Predictions of a model fitted to DFT for possibly hypothetical materials (not simulated directly)

ML-r2SCAN+rVV10 run on Fm-3m NdS(100) on Fm-3m MgO(100), fit 2 (remark: this method failed a lab check) finished: ideal work of separation (W_sep) = 0.5 J/m2
ML-r2SCAN+rVV10 run on MgHg2ZnTe4 (I-42m) finished: conduction-band effective mass = 0.08 m_0
ML-r2SCAN+rVV10 run on Rb6EuI8 (R-3) finished: hole effective mass mp* = 48 m_0
ML-DFT (r2SCAN) run on Rh5Zr2Ge (Pbam, no. 55) finished: predicted band-gap energy = 0.0 eV
ML-HSE06 + SOC run on Al0.5625Ga0.4375As0.875P0.125–In0.125Al0.3125Ga0.5625As0.875Sb0.125 heterointerface (substrate: In0.125Ga0.875As(001)) (remark: this method failed a lab check) finished: VBO (Al0.5625Ga0.4375As0.875P0.125 relative to In0.125Al0.3125Ga0.5625As0.875Sb0.125) = -0.4 eV
ML-DFT (r2SCAN) run on Cr2W2O9 (R-3c) finished: ΔHf = -2.3 eV per atom
ML-DFT (r2SCAN) run on Ni2PtAl (I-4m2), (116) surface finished: E_surf = 2.0 J/m2
ML-r2SCAN+rVV10 with HSE06 band edges run on ZrPt2S6 (C2/m, no. 12), Cl_S (remark: further charges may be stable) finished: (+/0) defect level above the top of the valence band = 1.2 eV
ML-r2SCAN with HSE06 band edges run on Sr3Ti2O7 (I4/mmm), interstitial Ti, in the growth that favours it most (remark: further charges may be stable) finished: defect formation energy E^f for a mid-gap Fermi level = -2.7 eV
ML-DFT (r2SCAN) run on In8Pd21V3 (Fm-3m, no. 225) finished: ΔHf = -0.5 eV per atom
ML-r2SCAN+rVV10 run on I4/mmm Mn2Au(001) on P-3m1 PtSe2(0001) (remark: this method failed a lab check) finished: ideal work of separation (W_sep) = 1.6 J/m2
ML-DFT (r2SCAN) run on SmTmBr2O2 (P6222) finished: hole effective mass mp* = 1.6 m_0
ML-DFT (r2SCAN) run on (100) SnIn2O5 surface (P1, no. 1) finished: C adsorption energy (r2SCAN) = 4.0 eV
ML-DFT (r2SCAN) run on InRh2Dy6 (Immm, no. 71) finished: ρ(300 K) = 172 μΩ·cm
ML-r2SCAN+rVV10 run on HgAgZrTe3Br6 (P2_1/c, no. 14) finished: conduction-band effective mass = 2.5 m_0
ML-r2SCAN with HSE06 band edges run on CdZnSi2P4 (I-4), interstitial H, in the growth that favours it most (remark: further charges may be stable) finished: defect formation energy E^f for a mid-gap Fermi level = 1.6 eV
an ML model of a dielectric-dependent hybrid + SOC run on PbTiO3–BaSnO3 heterointerface (substrate: KNbO3(001)) (remark: this method failed a lab check) finished: CBO (BaSnO3 relative to PbTiO3) = -0.4 eV
ML-r2SCAN+rVV10 with HSE06 band edges run on orthorhombic SrZrO3(010)/tetragonal BaMoO4(001) junction finished: VBO (SrZrO3 relative to BaMoO4) = 1.4 eV
an ML model of a dielectric-dependent hybrid + SOC run on LaGaxSc1−xO3 (x = 0.75)–KTaO3 heterointerface (substrate: KTaO3(001)) (remark: this method failed a lab check) finished: VBO (LaGa0.75Sc0.25O3 relative to KTaO3) = 0.1 eV
ML-DFT (r2SCAN) run on AgNbPt2 (Fm-3m, no. 225) finished: ΔHf = -0.3 eV per atom
ML-hybrid DFT (HSE06) run on IrZn2F8 (C2/m, no. 12) finished: predicted band-gap energy = 2.3 eV
ML-DFT (r2SCAN) run on Pd14HfIn (P4/mmm) finished: ΔHf = -0.4 eV per atom
ML-r2SCAN+rVV10 with HSE06 band edges run on tin telluride (Pnma, no. 62), I_Te, at the chemical potential limit most favorable to the defect (remark: further charges may be stable) finished: defect formation energy E^f for a mid-gap Fermi level = 0.5 eV
ML-HSE06 + SOC run on In0.75Al0.1875Ga0.0625As–AlAs1−xSbx (x = 0.9375) heterointerface (substrate: InP(110)) (remark: this method failed a lab check) finished: VBO (In0.75Al0.1875Ga0.0625As relative to AlAs0.0625Sb0.9375) = -0.5 eV
ML-r2SCAN with HSE06 band edges run on AlBeSc7O13 (P-1, no. 2), Ni_Al (remark: further charges may be stable) finished: (0/−) defect level above the top of the valence band = 1.8 eV
ML-r2SCAN with hybrid band edges run on amorphous Zr0.8Hf0.2O1.22N0.52 on 4H-SiC (remark: a learned potential made the glass; this method failed a lab check) finished: CBO (Zr0.8Hf0.2O1.22N0.52 relative to 4H-SiC) = -0.3 eV
an ML model of a dielectric-dependent hybrid + SOC run on SrSnO3–KSbO3 heterointerface (substrate: NaSbO3(001)) (remark: this method failed a lab check) finished: VBO (SrSnO3 relative to KSbO3) = 0.0 eV
ML-r2SCAN with HSE06's shift run on amorphous Ni54Mg46 oxide (remark: a learned potential made the glass; this method failed a lab check) finished: predicted Tauc gap = 3.9 eV
ML-r2SCAN0 run on Ga2SrBaCs2F12 (P2_1, no. 4) (remark: without LO-TO splitting) finished: highest Γ-point phonon frequency = 578 cm-1
ML-DFT (r2SCAN) run on Mo2YLaN6 (P2, no. 3) finished: bulk modulus K = 134 GPa
ML-DFT (r2SCAN) run on copper vanadium selenide (Pmn2_1, no. 31) finished: conduction-band effective mass = 2.7 m_0
ML-DFT (r2SCAN) run on In4PdIrSr2 (Amm2, no. 38) finished: plasma energy = 4.1 eV